Estimates for ideal, clean interfaces

When GdTaO4 (010) with a TaB2 (10-12) overlayer is calculated with surrogate r²SCAN+rVV10 (remark: this method failed a lab check: work of separation), the work of separation (WoS) is 1.43 J/m2.

When LaSeF (10-12) with a LiI (100) overlayer is calculated with surrogate r²SCAN+rVV10, the work of separation (WoS) is 0.67 J/m2.

We ran surrogate r²SCAN+rVV10 on YGe (010) with an YSi (001) overlayer and found that its work of separation (WoS) is 1.8 J/m2.

We ran surrogate r²SCAN+rVV10 on Ge (110) with a HfS3 (001) overlayer and found that its work of separation (WoS) is 0.48 J/m2.

We ran surrogate r²SCAN+rVV10 on I41md NbP(001) on P-3m1 La2O3(0001) (remark: this method failed a lab check: work of separation) and found that its work of separation (WoS) is 2.2 J/m2.

We ran surrogate r²SCAN+rVV10 on CdUO4 (010) with a Cu (110) overlayer (remark: this method failed a lab check: work of separation) and found that its work of separation (WoS) is 1.27 J/m2.

When trigonal GeO2 (10-10) with a NiSi2 (111) overlayer is calculated with surrogate r²SCAN+rVV10 (remark: this method failed a lab check: work of separation), the work of separation (WoS) is 2.34 J/m2.

We ran surrogate r²SCAN+rVV10 on RuIn3 (001) with a Bi2Ir2O7 (100) overlayer (remark: this method failed a lab check: work of separation) and found that its work of separation (WoS) is 3.03 J/m2.

When WTe2 (001) with a Mg (0001) overlayer is calculated with surrogate r²SCAN+rVV10, the work of separation (WoS) is 0.48 J/m2.

We ran surrogate r²SCAN+rVV10 on Fd-3m PrMg2(100) on Pnma PtSi(100) and found that its work of separation (WoS) is 3.24 J/m2.

We ran surrogate r²SCAN+rVV10 on Sr2In2O5 (100) with a VN (100) overlayer (remark: this method failed a lab check: work of separation) and found that its work of separation (WoS) is 2.01 J/m2.

We ran surrogate r²SCAN+rVV10 on In2S3 (001) with a LaBi (100) overlayer (remark: this method failed a lab check: work of separation) and found that its work of separation (WoS) is 0.72 J/m2.

We ran surrogate r²SCAN+rVV10 on AlInN2 (100) [wurtzite (11-20)] with an Y4C5 (100) overlayer (remark: this method failed a lab check: work of separation) and found that its work of separation (WoS) is 1.91 J/m2.

We ran surrogate r²SCAN+rVV10 on Pm-3m YbHg(100) on Pna21 ZnCl2(100) (remark: this method failed a lab check: work of separation) and found that its work of separation (WoS) is 1.75 J/m2.

When Ga4GeO8 (20-1) with a K3Sb (0001) overlayer is calculated with surrogate r²SCAN+rVV10, the work of separation (WoS) is 0.78 J/m2.

When Cmcm TaB(010) on P63/mmc Tc(10-10) is calculated with surrogate r²SCAN+rVV10, the work of separation (WoS) is 5.61 J/m2.

We ran surrogate r²SCAN+rVV10 on FeSe2 (101) with a NbIr3 (110) overlayer (remark: this method failed a lab check: work of separation) and found that its work of separation (WoS) is 2.62 J/m2.

When P4/mmm Ba2Nb5O9(001) on I4/mcm KInTe2(110) is calculated with surrogate r²SCAN+rVV10 (remark: this method failed a lab check: work of separation), the work of separation (WoS) is 0.76 J/m2.

When FeNi3 (111) with a Ti2O (0001) overlayer is calculated with surrogate r²SCAN+rVV10, the work of separation (WoS) is 5.63 J/m2.

When GaO2H (100) with a Mo (110) overlayer is calculated with surrogate r²SCAN+rVV10 (remark: this method failed a lab check: work of separation), the work of separation (WoS) is 1.38 J/m2.

When P6222 TaGe2(0001) on P-3m1 Ta2C(0001) is calculated with surrogate r²SCAN+rVV10, the work of separation (WoS) is 4.68 J/m2.

When Mo2C (010) with a Sb (01-15) overlayer is calculated with surrogate r²SCAN+rVV10, the work of separation (WoS) is 2.42 J/m2.

When Ba2ZnO3 (010) with a CuInSe2 (101) overlayer is calculated with surrogate r²SCAN+rVV10, the work of separation (WoS) is 0.53 J/m2.

We ran surrogate r²SCAN+rVV10 on NiTe2 (0001) with a LaRh (010) overlayer and found that its work of separation (WoS) is 1.43 J/m2.